Neural-network predictions for materials that may not exist.

ML-DD-RSH-CAM run on Ca2TiSe4 (space group Pbca), Ca on Se's site (remark: further charges may be stable) finished: transition level above valence band (0/-1) = 1.74 eV
ML-HSE06 run on C13H9NO2 (space group P21, #4) finished: estimated band gap = 3.40 eV